BiInO3 [Pbam] was studied in ML-r2SCAN, where its predicted bandgap volume deformation potential α_V equals -1.33 eV.

Within ML-r²SCAN+U, RbCdCl3 [I212121, #24] is found to have a predicted bandgap volume deformation potential α_V of -0.45 eV.